Surrogate-model predictions

Q: What does surrogate r2SCAN+rVV10 give for the fcc Cu(100)/orthorhombic GaO₂H(100) interface (remark: this method failed a lab check: work of separation)?
A: The work of separation is 0.7 J/m².

Task: estimate the surrogate r2SCAN+rVV10 result for the β-Zr₂N₂S(0001)/InSe(0001) [P-6m2] interface.
Answer: work of separation 0.25 J/m²

Q: What does surrogate r2SCAN+rVV10 give for CoAl(110) on MgAl2O4(001) (spinel structure) (remark: this method failed a lab check: a work of adhesion's change between two substrates)?
A: The work of separation is 0.74 J/m².

Task: estimate the surrogate r2SCAN+rVV10 result for the trigonal Ni₂In₃(0001)/hexagonal ZnS(0001)B interface (remark: this method failed a lab check: work of separation).
Answer: work of separation 0.74 J/m²

Q: What does surrogate r2SCAN+rVV10 give for the hexagonal WC(10-11)/hexagonal Zr(10-10) interface?
A: The work of separation is 4.65 J/m².

Q: What does surrogate r2SCAN+rVV10 give for Cmcm Pd3Te2(010) on P-4m2 InGaP2(112) [zincblende (110)] (remark: this method failed a lab check: work of separation)?
A: The work of separation is 1.34 J/m².

Q: What does surrogate r2SCAN+rVV10 give for the orthorhombic PtO₂(010)/orthorhombic BaZnOS(110) interface?
A: The work of separation is 1.41 J/m².

Q: What does surrogate r2SCAN+rVV10 give for the HfSi₂(101)–In(101) interface (remark: this method has passed no lab check, and failed one on pairs that react)?
A: The work of separation is 1.47 J/m².